Machine-learning estimates for materials that may not exist (not first-principles results)

[ML-r2SCAN+rVV10] strontium platinum indium nitride (Sr2PtInN) in Cmmm: interband ε2 (1.5 eV) = 8.4
[ML-r2SCAN+rVV10] copper iridium telluride (Cu2IrTe4) in R-3: vibrational free energy (100 K) = 16.4 meV/atom
[ML-r2SCAN+U] rubidium manganese tungsten oxide (Rb2MnWO6) in R3: electron mass (in the ab plane) = 3.2 m_e
[ML-DFT-r2SCAN] Cl3NaO8 in P-4: zero point energy = 77 meV/atom
[ML-DFT-r2SCAN] Ta-Sn compound TaSn2 in I4/mmm: highest plasma frequency = 5.54 eV
[ML-DFT-r2SCAN] barium zinc gold antimonide (Ba2Zn4AuSb3) in P-4m2: least unscreened plasma energy over polarisations = 1.01 eV
[ML-r2SCAN+rVV10] La5MnBi2Sb3 in I4/mmm: lowest plasmon = 12.4 eV
[ML-r2SCAN+rVV10] Mo2O15Sc2Se2V in Pnma: distance to the next valence band = 0.000 eV
[ML-DFT-r2SCAN] Si3BiAs18Pt2 in P-1: electronic polarisability = 82 Å³ per formula unit
[ML-DFT-r2SCAN] Sr-Mn-Mg compound SrMnMg6 in Pmma: elastic constant (C11) = 56 GPa
[ML-r2SCAN+rVV10] (H3O)CdBr3 in Pnma: hydrostatic bulk modulus = 16 GPa
[ML-DFT-r2SCAN] M-DyNbO4, at 300 K: lattice thermal conductivity in 100 nm grains = 3.70 W/(m K)